Surrogate-model predictions

We ran ML-predicted DFT-HSE06 on the Y–C complex (YLa–CLa) in hexagonal La<sub>2</sub>O<sub>3</sub> and found that its binding energy (positive if they attract) (C_La(-3) + Y_La(0) → C_La–Y_La(-3)) is 0.33 eV. When Hf<sub>i</sub> diffusion in rutile SnO<sub>2</sub> (charge state +2) is calculated with ML-DFT-r2SCAN, the migration barrier is 1.73 eV. When Ta<sub>i</sub> diffusion in 3C-SiC (charge state +2) is calculated with estimated DFT-r2SCAN, the migration barrier is 1.83 eV. We ran ML-predicted DFT-HSE06 on the Re–Al complex (ReIn–AlIn) in bixbyite In<sub>2</sub>O<sub>3</sub> (Ia-3) and found that its binding energy (positive if they attract) (Al_In(0) + Re_In(+4) → Al_In–Re_In(+4)) is 0.23 eV. We ran surrogate DFT-HSE06 on the Cl–Be complex (ClN–BeAl) in aluminum nitride AlN and found that its binding energy (positive if they attract) (Be_Al(-1) + Cl_N(+2) → Be_Al–Cl_N(+1)) is 2.26 eV. When Va<sub>Y</sub>-mediated Hf<sub>Y</sub> diffusion in rhombohedral YOF (charge state -2) is calculated with ML-DFT-r2SCAN, the migration barrier is 3.32 eV. We ran ML-predicted DFT-HSE06 on the Sn–B complex (SnAl–BAl) in α-Al<sub>2</sub>O<sub>3</sub> (remark: shallow levels aren't counted) and found that its transition level above valence band (+2/+1) is 0.39 eV. When Au<sub>i</sub> diffusion in polar orthorhombic HfO<sub>2</sub> (charge state +2) is calculated with ML-estimated DFT-r2SCAN, the migration barrier is 1.79 eV. We ran ML-predicted DFT-HSE06 on the Co–C complex (Co<sub>i</sub>–C<sub>Ge</sub>) in Ge and found that its binding energy (positive if they attract) (between neutral defects) is -0.01 eV. We ran estimated DFT-HSE06 on the Si–Ca complex (SiW–CaW) in 2H-WSe<sub>2</sub> (remark: shallow levels aren't counted) and found that its transition level above valence band (-2/-3) is 1.32 eV. We ran ML-estimated DFT-HSE06 on Be on Zr's site next to Ta on Zr's site in monoclinic ZrO2 (P21/c) and found that its binding energy (positive if they attract) (between neutral defects) is 3.49 eV. We ran ML-estimated DFT-HSE06 on the Sr–O complex (SrCa–OF) in α-CaF<sub>2</sub> and found that its binding energy (positive if they attract) (O_F(0) + Sr_Ca(0) → O_F–Sr_Ca(0)) is 0.2 eV.